1. P63/mmc RhTe(10-10) on Pm-3m FeCo(110): ML-r2SCAN+rVV10 shortest interfacial contact distance 2.48 angstrom